amorphous Si0.712B0.288:H (34 at.% H, mass density 2.403 g cm⁻³) was studied in ML-r²SCAN+rVV10 (remark: a learned potential made the glass; the potential biases the coordination), where its mean coordination equals 4.5.